Estimated by a model fitted to DFT

## m-HfO2, As atom occupying an O site next to Sr replacing a Hf atom
ML-estimated HSE06 results
remark: shallow levels aren't counted
thermodynamic charge transition level (+3/+1) from the valence band: 2.25 eV

## sapphire (Al2O3), Na_Al-Mn_i pair
ML-HSE06 results
remark: shallow levels aren't counted
+1/0 level relative to the VBM: 2.6 eV